Rough figures, taken from calculations and perturbed at random

compound; space group; case; theory; remark; result
2H-molybdenum disulfide; P63/mmc, hexagonal; P-vacancy pair (P_S–V_Mo); approximate HSE06; "P_S–v_Mo(-3) may not be converged; P_S–v_Mo can rearrange into a lower defect; v_Mo(-3) may not be converged"; binding energy (positive if they attract) (Fermi level at the conduction band's bottom) 0.48 eV
wurtzite gallium nitride; P63mc, hexagonal; Cd-vacancy pair (Cd_Ga–V_Ga); approximate HSE06; "Cd_Ga–v_Ga(-4) may not be converged; Cd_Ga–v_Ga can rearrange into a lower defect"; binding energy (positive if they attract) (Cd_Ga(-1) + v_Ga(-3) → Cd_Ga–v_Ga(-4)) -1.45 eV
magnesium oxide; Fm-3m, cubic; B-Na pair (B_Mg–Na_Mg); approximate HSE06; -; binding energy (positive if they attract) (B_Mg(+1) + Na_Mg(-1) → B_Mg–Na_Mg(0)) 0.62 eV
HZO; Pc, monoclinic; N-Sr pair (N_O–Sr_Hf), ordered alloy phase; approximate HSE06; -; binding energy (positive if they attract) (Fermi level at the conduction band's bottom) -1.07 eV
4H-silicon carbide; P63mc, hexagonal; Cl substituting for C paired with vanadium substituting for Si; approximate HSE06; -; binding energy (positive if they attract) (Cl_C(+1) + vanadium_Si(-1) → Cl_C–vanadium_Si(0)) 1.49 eV
2H-aluminum nitride; -; Ge-Mg pair (Ge_Al–Mg_Al); approximate HSE06; -; binding energy (positive if they attract) (Ge_Al(+1) + Mg_Al(0) → Ge_Al–Mg_Al(+1)) -0.37 eV
germanium-I; -; As-C pair (As_Ge–C_Ge); approximate HSE06; -; binding energy (positive if they attract) (between neutral defects) -0.09 eV
monoclinic zirconia; P21/c, monoclinic; Ca-F pair (Ca_Zr–F_O); approximate HSE06; "the host may rearrange around Ca_Zr–F_O(+1); the host may rearrange around Ca_Zr(0)"; binding energy (positive if they attract) (Ca_Zr(0) + F_O(+1) → Ca_Zr–F_O(+1)) 0.97 eV
beta-gallium oxide; C2/m, monoclinic; Ca-Ga pair (Ca_Ga–Ga_i); approximate HSE06; -; binding energy (positive if they attract) (between neutral defects) 3.92 eV
zinc-blende aluminum arsenide; -; O-Si pair (O_As–Si_Al); approximate HSE06; -; binding energy (positive if they attract) (between neutral defects) 1.74 eV
monoclinic hafnium oxide; -; Ca-Sn pair (Ca_Hf–Sn_Hf); approximate HSE06; -; binding energy (positive if they attract) (Ca_Hf(-2) + Sn_Hf(0) → Ca_Hf–Sn_Hf(-2)) -0.29 eV
bixbyite indium oxide; -; C-Mo pair (C_O–Mo_In); approximate HSE06; "C_O–Mo_In(+6) has rearranged away from the named sites; C_O–Mo_In(+6) may not be converged; the host may rearrange around C_O–Mo_In(+6); the host may rearrange around C_O(+4); a level of C_O–Mo_In may be missing"; binding energy (positive if they attract) (C_O(+4) + Mo_In(+2) → C_O–Mo_In(+6)) -2.92 eV
zircon-type hafnium silicate; -; Si-Si pair (Si_Hf–Si_Hf); approximate HSE06; "some electrons of Si_Hf–Si_Hf(-4) may be the host's own; Si_Hf–Si_Hf(-4) may not be converged"; binding energy (positive if they attract) (Fermi level at the conduction band's bottom) 0.64 eV
zinc-blende gallium arsenide; -; Si-Si pair (Si_As–Si_As); approximate HSE06; -; binding energy (positive if they attract) (Si_As(-1) + Si_As(-1) + h⁺ → Si_As–Si_As(-1)) -0.15 eV
sapphire (alumina); -; Mg-vacancy pair (Mg_Al–V_Al); approximate HSE06; "Mg_Al–v_Al(+1) can rearrange into a lower defect; the host may rearrange around Mg_Al–v_Al(+1); Mg_Al–v_Al can rearrange into a lower defect; v_Al(+2) can rearrange into a lower defect; the host may rearrange around v_Al(+2); v_Al can rearrange into a lower defect"; binding energy (positive if they attract) (Mg_Al(-1) + v_Al(+2) → Mg_Al–v_Al(+1)) 1.23 eV
rutile SnO2; P42/mnm; Al on Sn's site next to Ga on Sn's site; approximate HSE06; -; binding energy (positive if they attract) (Fermi level at the conduction band's bottom) -0.32 eV
wurtzite BeO; P63mc; B on Be's site next to a vacancy of Be; approximate HSE06; "some electrons of B_Be–v_Be(-5) may be the host's own; B_Be–v_Be(-5) may not be converged; B_Be(-4) can rearrange into a lower defect; B_Be(-4) may not be converged"; binding energy (positive if they attract) (Fermi level at the conduction band's bottom) -3.02 eV
alpha-quartz SiO2; P3221; P on Si's site next to interstitial O; approximate HSE06; -; binding energy (positive if they attract) (Fermi level at the valence band's top) -0.98 eV
bixbyite yttrium oxide; -; Al-Ge pair (Al_Y–Ge_Y); approximate HSE06; "some electrons of Al_Y–Ge_Y(-3) may be the host's own; some electrons of Ge_Y(-3) may be the host's own"; binding energy (positive if they attract) (Al_Y(0) + Ge_Y(-3) → Al_Y–Ge_Y(-3)) 0.32 eV
α-quartz germanium dioxide; P3121, trigonal; vacancy-H pair (V_Ge–H_i); approximate HSE06; "v_Ge–H_i(+1) can rearrange into a lower defect; v_Ge–H_i can rearrange into a lower defect; v_Ge can rearrange into a lower defect"; binding energy (positive if they attract) (Fermi level at the host's own trapped hole's level) 1.76 eV
CuAu-type GaInAs2; -; Si-vacancy pair (Si_Ga–V_As), ordered alloy phase; approximate HSE06; -; binding energy (positive if they attract) (Si_Ga(+1) + v_As(+1) + 2 e⁻ → Si_Ga–v_As(0)) -0.08 eV
Cu2O; Pn-3m; vacancy of O next to interstitial H; approximate HSE06; the host may rearrange around H_i(-1); binding energy (positive if they attract) (v_O(0) + H_i(-1) → v_O–H_i(-1)) 0.56 eV
zircon-type ZrSiO4; -; oxygen divacancy (V_O–V_O); approximate HSE06; -; binding energy (positive if they attract) (Fermi level at mid-gap) 0.96 eV
2H-WS2; P63/mmc; O on S's site next to a vacancy of W; approximate HSE06; -; binding energy (positive if they attract) (between neutral defects) 0.23 eV